ML estimates for real and hypothetical materials:

formula & theory & remark & effective work function [eV] \\
\hline
amorphous HfO$_2$/crystalline OsAlN$_2$ interface, interfacial oxygen 2 nm⁻² & ML-DFT-r2SCAN & a learned potential made the glass; this method failed a lab check & 4.53 \\
Ca3Au on amorphous HfO2 with 4.5 O/nm² between them & ML-DFT-r2SCAN & a learned potential made the glass; this method failed a lab check & 3.41 \\
amorphous ZrO$_2$/crystalline Hf$_3$WN$_4$ interface, interfacial oxygen 4.5 nm⁻² & ML-DFT-r2SCAN & a learned potential made the glass; this method failed a lab check & 3.93 \\
Pt3V on amorphous ZrO2 & ML-DFT-r2SCAN & a learned potential made the glass; this method failed a lab check & 4.73 \\
crystalline NiW on amorphous HfO2 with 2 O/nm² between them & ML-DFT-r2SCAN & a learned potential made the glass; this method failed a lab check & 4.36 \\
amorphous SiO$_2$/Nb$_3$W interface & ML-DFT-r2SCAN & a learned potential made the glass; this method failed a lab check & 3.95 \\
amorphous HfO$_2$/HfSb interface, interfacial oxygen 7 nm⁻² & ML-DFT-r2SCAN & a learned potential made the glass; this method failed a lab check & 3.90 \\
amorphous HfSiO$_4$/ZnAl interface & ML-DFT-r2SCAN & a learned potential made the glass; this method failed a lab check & 3.98 \\
amorphous Al$_2$O$_3$/CaTi interface & ML-DFT-r2SCAN & a learned potential made the glass; this method failed a lab check & 3.27 \\
RuBa on amorphous Al2O3 & ML-DFT-r2SCAN & a learned potential made the glass; this method failed a lab check & 3.29 \\
amorphous Al$_2$O$_3$/crystalline HfNbC$_2$ interface & ML-DFT-r2SCAN & a learned potential made the glass; this method failed a lab check & 3.87 \\
amorphous HfSiO$_4$/AuSr interface & ML-DFT-r2SCAN & a learned potential made the glass; this method failed a lab check & 3.69 \\